Learned estimates of DFT results for possibly hypothetical materials:

an ML model of a dielectric-dependent hybrid + spin-orbit coupling run on PbHfO3/Pb0.5Sr0.5TiO3 interface grown on PbSnO3(001) (remark: this method failed a lab check) finished: band offset VBM(first layer) − VBM(second layer) = -0.1 eV